Calculated results with some random noise added

approximate HSE gives Hf on Al's site next to Mg on Al's site in theta-Al2O3 [C2/m] a binding energy of the complex (> 0 is attractive) for Hf_{Al}^- + Mg_{Al}^- -> (Hf_{Al}–Mg_{Al})^2- of -0.05 eV.
approximate HSE predicts that Al on Ge's site next to Si on Ge's site in diamond-cubic Ge [Fd-3m] has a binding energy of the complex (> 0 is attractive) for Al_{Ge}^- + Si_{Ge}^0 -> (Al_{Ge}–Si_{Ge})^- of -0.39 eV.
approximate HSE predicts that a chlorine-on-carbon substitution adjacent to an oxygen interstitial defect in 4H-silicon carbide has a binding energy of the complex (> 0 is attractive) for neutral pair from neutral constituents of 2.61 eV.
approximate HSE gives a fluorine-on-oxygen substitution adjacent to a fluorine-on-oxygen substitution in bromellite (beryllium oxide) a binding energy of the complex (> 0 is attractive) for F_{O}^+ + F_{O}^+ -> (F_{O}–F_{O})^2+ of -0.53 eV.